Surrogate-model predictions

{"compound": "WB2(0001) [P6_3/mmc] on Mg(10-10) [P6_3/mmc]", "method": "ML-r2SCAN+rVV10", "work of separation [J/m²]": 3.36}
{"compound": "P21/c LaTaO4(100) on I4mm BaSrTi2O6(100) [perovskite (110)]", "method": "ML-r2SCAN+rVV10", "work of separation [J/m²]": 1.33}
{"compound": "Y2C(10-14) [R-3m] on Li(110) [Im-3m]", "method": "ML-r2SCAN+rVV10", "work of separation [J/m²]": 1.07}
{"compound": "PbS(100) [Fm-3m] on LiF(100) [Fm-3m]", "method": "ML-r2SCAN+rVV10", "work of separation [J/m²]": 0.3}
{"compound": "V2AlC(0001) [P6_3/mmc] on ZrIr3(100) [Pm-3m]", "method": "ML-r2SCAN+rVV10", "work of separation [J/m²]": 6.36}
{"compound": "V3Sb(100) [Pm-3n] on Ca3PN(110) [Pm-3m]", "method": "ML-r2SCAN+rVV10", "remark": "this method failed a lab check: work of separation", "work of separation [J/m²]": 2.09}
{"compound": "ZnSnSb2(110) [I-42d] on BN(110) [F-43m]", "method": "ML-r2SCAN+rVV10", "work of separation [J/m²]": 0.32}
{"compound": "CaTi2O4(010) [Cmcm] on Ti5Se4(100) [I4/m]", "method": "ML-r2SCAN+rVV10", "work of separation [J/m²]": 1.01}
{"compound": "Ti6O(0001) [P-31c] on MgGeAs2(001) [I-42d]", "method": "ML-r2SCAN+rVV10", "remark": "this method failed a lab check: work of separation", "work of separation [J/m²]": 2.84}
{"compound": "BaO2(001) [I4/mmm] on CuBSe2(101) [I-42d]", "method": "ML-r2SCAN+rVV10", "work of separation [J/m²]": 0.52}
{"compound": "CaO(100) [Fm-3m] on Rh2S3(100) [Pbcn]", "method": "ML-r2SCAN+rVV10", "work of separation [J/m²]": 0.67}
{"compound": "Ca2SnO4(101) [Pbam] on SiC2N4(110) [Pn-3m]", "method": "ML-r2SCAN+rVV10", "work of separation [J/m²]": 0.52}
{"compound": "ZrPtGe(001) [Pnma] on BaTiSi3O9(0001) [P-6c2]", "method": "ML-r2SCAN+rVV10", "remark": "this method failed a lab check: work of separation", "work of separation [J/m²]": 2.16}
{"compound": "Co(111) [Fm-3m] on FeSn(20-21) [P6/mmm]", "method": "ML-r2SCAN+rVV10", "work of separation [J/m²]": 3.16}
{"compound": "Ca2Sn(001) [Pnma] on GaN(10-10) [P6_3mc]", "method": "ML-r2SCAN+rVV10", "work of separation [J/m²]": 1.45}
{"compound": "ZrSiO4(101) (zircon structure) with a Cu3Au(111) overlayer", "method": "ML-r2SCAN+rVV10", "remark": "this method failed a lab check: a work of adhesion's change between two substrates", "work of separation [J/m²]": 1.05}
{"compound": "Co2Si(100) [Pnma] on SrZrN2(10-14) [R-3m]", "method": "ML-r2SCAN+rVV10", "remark": "this method failed a lab check: work of separation", "work of separation [J/m²]": 3.12}
{"compound": "Cu2SnTe3(010) [Imm2] on RbSmSe2(0001) [R-3m]", "method": "ML-r2SCAN+rVV10", "remark": "this method failed a lab check: work of separation", "work of separation [J/m²]": 0.27}
{"compound": "FeRh(110) [Pm-3m] on BaCu2Se2(101) [Pnma]", "method": "ML-r2SCAN+rVV10", "remark": "this method failed a lab check: work of separation", "work of separation [J/m²]": 1.93}
{"compound": "VN(100) [Fm-3m] on KLuS2(10-14) [R-3m]", "method": "ML-r2SCAN+rVV10", "remark": "this method failed a lab check: work of separation", "work of separation [J/m²]": 0.66}
{"compound": "TiN(001) (rock salt structure) with a Ga(010) overlayer", "method": "ML-r2SCAN+rVV10", "remark": "this method has passed no lab check, and failed one on pairs that react", "work of separation [J/m²]": 1.24}
{"compound": "V3Sn(100) [Pm-3n] on Cu2ZnSnS4(100) [I-4]", "method": "ML-r2SCAN+rVV10", "remark": "this method failed a lab check: work of separation", "work of separation [J/m²]": 2.62}
{"compound": "Mo2C(101) (ζ-Fe2N structure) with a CuPd(110) overlayer", "method": "ML-r2SCAN+rVV10", "remark": "this method has passed no lab check, and failed one on pairs that react", "work of separation [J/m²]": 3.54}
{"compound": "AlInN2(100) [Pmc2_1] [wurtzite (11-20)] on Bi2OS2(001) [P4/nmm]", "method": "ML-r2SCAN+rVV10", "work of separation [J/m²]": 1.44}
{"compound": "Pnma Cr3C2(100) on I-42m Cu2CdGeSe4(001)", "method": "ML-r2SCAN+rVV10", "remark": "this method failed a lab check: work of separation", "work of separation [J/m²]": 2.41}
{"compound": "HfSi2(101) (C49 structure) with a Fe(110) overlayer", "method": "ML-r2SCAN+rVV10", "remark": "this method has passed no lab check, and failed one on pairs that react", "work of separation [J/m²]": 4.37}
{"compound": "Pd13Te3(100) [Fd-3m] on C(0001) [P6_3/mmc]", "method": "ML-r2SCAN+rVV10", "work of separation [J/m²]": 0.64}
{"compound": "Cu3PSe4(010) [Pmn2_1] on SrS2(100) [I4/mcm]", "method": "ML-r2SCAN+rVV10", "work of separation [J/m²]": 0.88}
{"compound": "Zr(10-11) [P6_3/mmc] on Al(111) [Fm-3m]", "method": "ML-r2SCAN+rVV10", "work of separation [J/m²]": 3.08}
{"compound": "GaN(10-10) [P6_3mc] on BaBr2(101) [Pnma]", "method": "ML-r2SCAN+rVV10", "work of separation [J/m²]": 0.78}
{"compound": "Mo2B(001) [I4/mcm] on TlBr(110) [Pm-3m]", "method": "ML-r2SCAN+rVV10", "remark": "this method failed a lab check: work of separation", "work of separation [J/m²]": 1.28}
{"compound": "MgO(110) (rock salt structure) with a Li(110) overlayer", "method": "ML-r2SCAN+rVV10", "remark": "this method failed a lab check: a work of adhesion's change between two substrates", "work of separation [J/m²]": 1.91}